A fitted model's guesses for materials that may not exist.

Within an ML model of a dielectric-dependent hybrid + SOC, the junction between Sr0.5Pb0.5Zr0.25Hf0.75O3 and SrSnO3, (001) orientation, at the in-plane lattice constant of SrHf0.75Ti0.25O3 (remark: this method failed a lab check) is found to have a ΔE_v (Sr0.5Pb0.5Zr0.25Hf0.75O3 relative to SrSnO3) of 1.5 eV.
Within ML-r2SCAN+rVV10, NH4RbCd2F6 [Pmn21] is found to have an incompressibility of 58 GPa.